Surrogate-model predictions

ML-r2SCAN+rVV10 predicts that the Na(110) [Im3̄m]/MgH₂(101) [P4₂/mnm] interface (remark: this method failed a lab check: work of separation) has a work of separation of 0.51 J/m². ML-r2SCAN+rVV10 gives the TaN(101̄1) [P6̄m2]/W(111) [Im3̄m] interface a work of separation of 5.34 J/m².